# Neural-network predictions for known or invented materials (not first-principles results)

[ML-r2SCAN+rVV10 with HSE06 band edges] monolayer PtSe2 on Y(0001) (remark: this method failed a lab check): n-SBH = 1.2 eV
[ML-r2SCAN+rVV10 with HSE06 band edges] PtTe2 monolayer in contact with AuAl2 (111) (remark: this method failed a lab check): n-SBH = 0.8 eV
[ML-r2SCAN+rVV10 with HSE06 band edges] monolayer ZrS2 on In(101) (remark: this method failed a lab check): n-SBH = 0.3 eV
[ML-r2SCAN+rVV10 with HSE06 band edges] monolayer Bi2Te3 on Ag(100) (remark: this method failed a lab check): n-SBH = -0.8 eV
[ML-r2SCAN+rVV10 with HSE06 band edges] monolayer Bi2Te3 on Re(10-10) (remark: this method failed a lab check): n-SBH = -0.5 eV
[ML-r2SCAN+rVV10 with HSE06 band edges] antimonene monolayer in contact with Au (111) (remark: this method failed a lab check): n-SBH = 0.8 eV
[ML-r2SCAN+rVV10 with HSE06 band edges] α-In2Se3 monolayer (octahedral In down) in contact with Cu (100) (remark: this method failed a lab check): n-SBH = -0.4 eV
[ML-r2SCAN+rVV10 with HSE06 band edges] MoSSe monolayer (S side down) in contact with Nb (110) (remark: this method failed a lab check): n-SBH = 0.7 eV
[ML-r2SCAN+rVV10 with HSE06 band edges] WSe2 monolayer in contact with Ru (0001) (remark: this method failed a lab check): n-SBH = 0.8 eV
[ML-r2SCAN+rVV10 with HSE06 band edges] monolayer MoS2 on WSi2(110) (remark: this method failed a lab check): n-SBH = 0.5 eV
[ML-r2SCAN+rVV10 with HSE06 band edges] PtTe2 monolayer in contact with VS2 (remark: this method failed a lab check): n-SBH = 0.9 eV
[ML-r2SCAN+rVV10 with HSE06 band edges] monolayer GeSe on Cr(110) (remark: this method failed a lab check): n-SBH = 1.0 eV
[ML-r2SCAN+rVV10 with HSE06 band edges] h-BN monolayer in contact with TiTe2 (remark: this method failed a lab check): n-SBH = 3.8 eV
[ML-r2SCAN+rVV10 with HSE06 band edges] monolayer BiOBr on Ru(10-10) (remark: this method failed a lab check): n-SBH = -0.5 eV
[ML-r2SCAN+rVV10 with HSE06 band edges] WSe2 monolayer in contact with Ag (111) (remark: this method failed a lab check): n-SBH = 0.5 eV
[ML-r2SCAN+rVV10 with HSE06 band edges] BiOCl monolayer in contact with ZrSiTe (remark: this method failed a lab check): n-SBH = 0.2 eV